La16Mg7PdRu8 (space group P4/mmm) by ML-DFT (r2SCAN) -> reflectance (633 nm) 55.9 %
CYNdO2 (space group I4mm) by ML-DFT (r2SCAN) -> absorption of a small sphere in water (400 to 700 nm) 31.2 μm²/μm³